Predictions of a model fitted to DFT for real and hypothetical materials (not simulated directly).

ML-r2SCAN meta-GGA predicts that Na4MgNiH10 (P4/mmm) has an E$_f$ of -0.23 eV per atom.
ML-r2SCAN meta-GGA gives orthorhombic Ni$_5$PtPd$_6$ intermetallic (Cmmm) an E$_f$ of 0.01 eV per atom.